Estimates, from a fitted model

# ML-estimated forbidden gap [eV]; ML-estimated melting temperature [K]; ML-estimated modulus of compression [gigapascals]; ML-estimated θ_D [kelvin]
Pr0.995Ce0.005Br3 4.70 989 30.4 170
CuAl0.98Sc0.02Cl4 4.24 519 15.9 200
SrIn1.6Si0.4Se2S2 2.59 1240 38.9 220
KNb2I3O13 3.31 974 34.1 270
KPtRhSe4 (Fd-3m) 0.99 1091 38.9 180
In0.2Ga1.8HgSe4 1.89 1153 39.8 200
Ba6SeO5 3.35 1937 60 240
Rb2NiCl2Br2 (Cmce) 2.47 779 16.2 150